Estimates, from a fitted model

For each compound: ML-estimated fundamental gap [eV]; ML-estimated volume per atom [Å³]; ML-estimated Debye θ [K]; ML-estimated thermal conductivity [W/(m K)]
Ba3Cu7F20, 3.63 13.22 303 1.42
AgInTe2O6, 3.43 14.96 255 1.30
Cs2RbErCl6, 6.89 35.4 161 0.69
Cs2ZrAgS4, 2.61 31.5 164 0.64
Co7P8O28, 4.12 10.83 560 3.82
ScAgS2, 2.07 19.86 264 1.37
ZnCu3(TeCl2)2, 2.03 23.5 198 1.12
Pb0.63Sn0.37S (Pnma), 1.01 25.5 196 0.55